# Surrogate-model predictions for known or invented materials

When cubic Cd4Te3S (P-43m) is calculated with ML-r2SCAN+rVV10 and r2SCAN, the maximum polar LO phonon wavenumber is 262 cm⁻¹.
We ran ML-r2SCAN+rVV10 and r2SCAN on monoclinic indium selenide (InSe3) (P2_1/m) and found that its maximum polar LO phonon wavenumber is 266 cm⁻¹.
We ran ML-r2SCAN+rVV10 and r2SCAN on tetragonal magnesium mercury calcium telluride (MgHg2CaTe4) (I-42m) and found that its maximum polar LO phonon wavenumber is 265 cm⁻¹.
When monoclinic iron bismuth sulfide (FeBi2S4) (Pc) is calculated with ML-r2SCAN and HSE06, the maximum polar LO phonon wavenumber is 340 cm⁻¹.
When hexagonal Zn4Te3Se (P6_3/mmc) is calculated with ML-r2SCAN and r2SCAN+rVV10, the maximum polar LO phonon wavenumber is 221 cm⁻¹.
We ran ML-r2SCAN and HSE06 on rhombohedral palladium lead chloride (PdPbCl6) (R-3) and found that its maximum polar LO phonon wavenumber is 336 cm⁻¹.
When tetragonal magnesium cadmium zinc sulfide (Mg2CdZn2S5) (I-4m2) is calculated with ML-DFT (r2SCAN), the maximum polar LO phonon wavenumber is 411 cm⁻¹.
When monoclinic manganese hydride (MnH2) (C2/c) is calculated with ML-DFT (r2SCAN), the maximum polar LO phonon wavenumber is 1741 cm⁻¹.
When monoclinic InSSe (P2_1/c) is calculated with ML-r2SCAN+rVV10 and r2SCAN, the maximum polar LO phonon wavenumber is 343 cm⁻¹.
We ran ML-DFT (r2SCAN) on tetragonal potassium praseodymium oxide (KPrO2) (I4_1/amd) and found that its maximum polar LO phonon wavenumber is 524 cm⁻¹.
We ran ML-DFT (r2SCAN) on monoclinic IrAgAlCs2SF7 (P2_1/c) and found that its maximum polar LO phonon wavenumber is 677 cm⁻¹.
We ran ML-r2SCAN+rVV10 and r2SCAN on cubic Be4Te3Se (P-43m) and found that its maximum polar LO phonon wavenumber is 534 cm⁻¹.
We ran ML-DFT (r2SCAN) on triclinic CuK6Si2O8 (P-1) and found that its maximum polar LO phonon wavenumber is 997 cm⁻¹.
We ran ML-r2SCAN+rVV10 and r2SCAN on monoclinic Ca2SrBa3Se3S3 (C2/m) and found that its maximum polar LO phonon wavenumber is 278 cm⁻¹.
We ran ML-r2SCAN+rVV10 and r2SCAN on Sr3As2 (C2/m) and found that its maximum polar LO phonon wavenumber is 199 cm⁻¹.
When C3F5LiO2 (P21/c) is calculated with ML-r2SCAN and r2SCAN+rVV10, the maximum polar LO phonon wavenumber is 1635 cm⁻¹.